Machine-learning estimates, not calculations

Q: What does ML-estimated r²SCAN+rVV10 give for rhombohedral RbSmO2 (10-11) on a m-LaVO4 (010) substrate?
A: The work per unit area to separate the interface into two free surfaces is 1 J m-2.

Task: estimate the ML-estimated r²SCAN+rVV10 result for the Nb-ended aluminium diboride-structured NbB2 (0001)–Sc (0001) interface (remark: this method has passed no lab check, and failed one on pairs that react).
Answer: reversible work per unit area to separate the interface into two free surfaces 4.05 J m-2

Task: estimate the ML-estimated r²SCAN+rVV10 result for R-3m PtTe(0001) on C2/m Ca3V2O8(100) (remark: this method failed a lab check: work of separation).
Answer: work per unit area to separate the interface into two free surfaces 0.4 J m-2

Q: What does ML-estimated r²SCAN+rVV10 give for the wurtzite-structured BeO (10−10)–La (001) interface (remark: this method failed a lab check: a work of adhesion's change between two substrates)?
A: The reversible work per unit area to separate the interface into two free surfaces is 0.66 J m-2.

Q: What does ML-estimated r²SCAN+rVV10 give for tetragonal Nb3B2 (110) on a cubic MgSe2 (110) substrate (remark: this method failed a lab check: work of separation)?
A: The work per unit area to separate the interface into two free surfaces is 3.48 J m-2.

Task: estimate the ML-estimated r²SCAN+rVV10 result for double perovskite Ca3WO6 (10-1) on a cubic Cu3TaSe4 (110) substrate.
Answer: work per unit area to separate the interface into two free surfaces 1.24 J m-2

Q: What does ML-estimated r²SCAN+rVV10 give for Fm-3m TiC(100) on P63/mmc Sm(0001)?
A: The work per unit area to separate the interface into two free surfaces is 2.65 J m-2.

Q: What does ML-estimated r²SCAN+rVV10 give for Mg(0001) on MgO(110) (rock salt structure) (remark: this method failed a lab check: a work of adhesion's change between two substrates)?
A: The reversible work per unit area to separate the interface into two free surfaces is 1.49 J m-2.

Q: What does ML-estimated r²SCAN+rVV10 give for cubic NiAl (110) on a cubic BeS (100) substrate (remark: this method failed a lab check: work of separation)?
A: The work per unit area to separate the interface into two free surfaces is 1.12 J m-2.

Task: estimate the ML-estimated r²SCAN+rVV10 result for cubic GaSb (111)B on a trigonal MgBe2N2 (0001) substrate.
Answer: work per unit area to separate the interface into two free surfaces 0.45 J m-2

Task: estimate the ML-estimated r²SCAN+rVV10 result for the Ti-ended 211 MAX-structured Ti2SC (0001)–Fe (110) interface (remark: this method has passed no lab check, and failed one on pairs that react).
Answer: reversible work per unit area to separate the interface into two free surfaces 4.56 J m-2

Q: What does ML-estimated r²SCAN+rVV10 give for hexagonal Hf (0001) on a cubic BaMoO3 (111) substrate?
A: The work per unit area to separate the interface into two free surfaces is 3.07 J m-2.

Task: estimate the ML-estimated r²SCAN+rVV10 result for I-42d CuGaS2(110) on Ama2 Sr2GeSe4(100).
Answer: work per unit area to separate the interface into two free surfaces 0.7 J m-2

Task: estimate the ML-estimated r²SCAN+rVV10 result for Ir(111) on Sn-ended CaSnO3(010) (orthorhombic perovskite structure) (remark: this method failed a lab check: a work of adhesion's change between two substrates).
Answer: reversible work per unit area to separate the interface into two free surfaces 2.04 J m-2

Task: estimate the ML-estimated r²SCAN+rVV10 result for cubic PdCu3 (111) on a trigonal BeF2 (10-10) substrate (remark: this method failed a lab check: work of separation).
Answer: work per unit area to separate the interface into two free surfaces 0.55 J m-2

Task: estimate the ML-estimated r²SCAN+rVV10 result for the rhombohedral trifluoride-structured AlF3 (11−20)–Ga (010) interface (remark: this method failed a lab check: a work of adhesion's change between two substrates).
Answer: reversible work per unit area to separate the interface into two free surfaces 0.26 J m-2